Crystal  Space group  Case  Method  Remark  Result
monoclinic CuNiZr2  Pm, no. 6  -  ML-r2SCAN meta-GGA  -  plasma frequency 2.88 eV
AgZnGaSe3  C2221  -  ML-r2SCAN+rVV10  -  predicted band gap 1.04 eV
HfSF2  Pmma  -  ML-DD-r2SCANH with spin-orbit coupling  -  predicted band gap 3.36 eV
tetragonal AgPt3Te8Ti  P4/mmm, no. 123  -  ML-r2SCAN+rVV10  -  predicted band gap 0.00 eV
interface of Al0.25Ga0.75As0.5625P0.1875Sb0.25 with SiGe (Ge content 21.875%) (substrate: Si(110))  -  -  ML-HSE06+SOC  this method failed a lab check  electron barrier from the first layer into the second -0.05 eV
cubic N12OP6Zn4  I-43m, no. 217  Li_Zn defect  ML-r2SCAN with HSE06 band edges  further charges may be stable  transition level above valence band (0/-1) 0.86 eV
LaZn(110) on a ruthenium diarsenide (010) substrate  -  -  ML-r2SCAN+rVV10 with HSE06 band edges  this method failed a lab check  electron barrier 0.00 eV
hexagonal BrKO6P4  P6/mmm, no. 191  -  ML-r2SCAN+rVV10  without LO-TO splitting  highest zone-center phonon frequency 1100 cm-1